Machine-learning estimates:

W on Ta's site in Ca2Ta2O7 (space group C2/m) (in the growth that favours it most) was studied in ML-r2SCAN with HSE06 band edges (remark: further charges may be stable), where its formation energy (E$_F$ = E$_g$/2) equals 0.02 eV.
The Zn$_\text{i}$ defect in CrO$_6$W (space group P$\bar{1}$) (at the chemical potential limit most favorable to the defect) was studied in ML-r2SCAN with HSE06 band edges (remark: further charges may be stable), where its formation energy (E$_F$ = E$_g$/2) equals -0.61 eV.
Within ML-r2SCAN with HSE06 band edges, the Ba$_\text{i}$ defect in LaO$_4$V (space group I4$_1$/amd) (at the chemical potential limit most favorable to the defect) (remark: further charges may be stable) is found to have a formation energy (E$_F$ = E$_g$/2) of 1.20 eV.
The Al$_\text{Mg}$ defect in olivine GeMg$_2$O$_4$ (at the chemical potential limit most favorable to the defect) was studied in ML-r2SCAN with HSE06 band edges (remark: further charges may be stable), where its formation energy (E$_F$ = E$_g$/2) equals -0.17 eV.
Within an ML model of the study of a defect (r2SCAN, against HSE06's band edges, with one trapped carrier's self-interaction removed), the Mg$_\text{i}$ defect in C$_{12}$H$_8$Ag$_2$N$_4$ (space group C2/c) (remark: further charges may be stable) is found to have a defect formation energy (DFE) with E$_F$ at the center of the band gap, under defect-favoring growth conditions of 3.74 eV.
The H$_\text{Sb}$ defect in H$_4$O$_5$RbSb (space group P$\bar{1}$) (at the chemical potential limit most favorable to the defect) was studied in ML-r2SCAN with HSE06 band edges (remark: further charges may be stable), where its formation energy (E$_F$ = E$_g$/2) equals 3.77 eV.
The P$_\text{Si}$ defect in MgN$_2$Si (space group I$\bar{4}$2d) was studied in an ML model of the study of a defect (r2SCAN, against HSE06's band edges) (remark: further charges may be stable), where its defect formation energy (DFE) with E$_F$ at the center of the band gap, under defect-favoring growth conditions equals -0.20 eV.
The H$_\text{i}$ defect in Ag$_2$BeS$_4$Si (space group I$\bar{4}$) was studied in an ML model of the study of a defect (r2SCAN, against HSE06's band edges) (remark: further charges may be stable), where its defect formation energy (DFE) with E$_F$ at the center of the band gap, under defect-favoring growth conditions equals 1.98 eV.
The V$_\text{O}$ defect in Ge$_4$O$_{16}$Sm$_3$SrW (space group P321) (at the chemical potential limit most favorable to the defect) was studied in ML-r2SCAN with HSE06 band edges (remark: further charges may be stable), where its formation energy (E$_F$ = E$_g$/2) equals 1.38 eV.
The V$_\text{Se}$ defect in Ag$_3$Cs$_6$GaMg$_2$Se$_8$ (space group R3) (at the chemical potential limit most favorable to the defect) was studied in ML-r2SCAN+rVV10 with HSE06 band edges (remark: further charges may be stable), where its formation energy (E$_F$ = E$_g$/2) equals 1.94 eV.
The Eu$_\text{Ga}$ defect in orthorhombic AgGaS$_2$ was studied in an ML model of the study of a defect (r2SCAN, against HSE06's band edges) (remark: further charges may be stable), where its defect formation energy (DFE) with E$_F$ at the center of the band gap, under defect-favoring growth conditions equals 1.42 eV.
Within ML-r2SCAN+rVV10 with HSE06 band edges, Te vacancy in Rb2BaGeTe4 (space group P1) (in the growth that favours it most) (remark: further charges may be stable) is found to have a formation energy (E$_F$ = E$_g$/2) of 1.16 eV.